Estimated by a model fitted to DFT

Formula & Symmetry & Case & Theory & Remark & Result \\
\hline
bixbyite In2O3 & Ia-3 & Ca on In's site next to Mn on In's site & ML-estimated HSE06 & shallow levels aren't counted & (+2/+1) thermodynamic transition level above the valence band edge 0.07 eV \\
θ-Al2O3 & C2/m & Mg on Al's site next to interstitial K & surrogate HSE06 & shallow levels aren't counted & (+1/0) thermodynamic transition level above the valence band edge 0.2 eV \\
β-trisilicon tetranitride & - & La-O pair (La_Si–O_i) & ML-predicted HSE06 & shallow levels aren't counted & (+1/0) thermodynamic transition level above the valence band edge 0.67 eV \\
ordered Hf0.5Zr0.5O2 & #7 & Fe-Be pair (Fe_Zr–Be_i), ordered arrangement of the alloy atoms & ML-HSE06 & shallow levels aren't counted & (+2/+1) thermodynamic transition level above the valence band edge 0.8 eV \\
wurtzite AlN & P63mc & interstitial H next to interstitial O & ML-estimated HSE06 & shallow levels aren't counted & (+1/-1) thermodynamic transition level above the valence band edge 2.31 eV \\
alpha-quartz silicon dioxide & #154 & Li-Si pair (Li_i–Si_i) & ML-HSE06 & shallow levels aren't counted & (+3/+1) thermodynamic transition level above the valence band edge 3.23 eV \\
ferroelectric orthorhombic hafnium dioxide & - & Nb-C pair (Nb_Hf–C_i) & ML-predicted HSE06 & shallow levels aren't counted & (-1/-2) thermodynamic transition level above the valence band edge 4.41 eV \\
antiferrodistortive strontium titanium oxide & - & Cu at an interstitial site next to vanadium at an interstitial site & estimated HSE06 & shallow levels aren't counted & (+4/+3) thermodynamic transition level above the valence band edge 1.95 eV \\
cubic yttrium(III) oxide & - & Al-Mg pair (Al_Y–Mg_Y) & estimated HSE06 & shallow levels aren't counted & (+1/0) thermodynamic transition level above the valence band edge 1.17 eV \\
rhombohedral perovskite lanthanum aluminum oxide & - & C-N pair (C_O–N_i) & ML-estimated HSE06 & shallow levels aren't counted & (+7/+5) thermodynamic transition level above the valence band edge 0.83 eV \\
monoclinic gallia & - & Ca-F pair (Ca_Ga–F_i) & ML-HSE06 & shallow levels aren't counted & (+1/0) thermodynamic transition level above the valence band edge 0.47 eV \\
α-calcium difluoride & - & Cd-Be pair (Cd_Ca–Be_i) & estimated HSE06 & shallow levels aren't counted & (0/-2) thermodynamic transition level above the valence band edge 8.66 eV \\
zircon-type hafnium orthosilicate & - & B-Ga pair (B_Si–Ga_Si) & estimated HSE06 & shallow levels aren't counted & (-1/-2) thermodynamic transition level above the valence band edge 1.69 eV \\
rutile (titania) & - & Al-Be pair (Al_Ti–Be_i) & surrogate HSE06 & shallow levels aren't counted & (+2/+1) thermodynamic transition level above the valence band edge 0.27 eV \\
zinc-blende GaAs & F-43m & Nb on Ga's site next to Si on As's site & ML-estimated HSE06 & shallow levels aren't counted & (0/-1) thermodynamic transition level above the valence band edge 1.12 eV \\
rutile germanium oxide & - & Al-Ni pair (Al_Ge–Ni_i) & ML-HSE06 & shallow levels aren't counted & (0/-1) thermodynamic transition level above the valence band edge 3.5 eV \\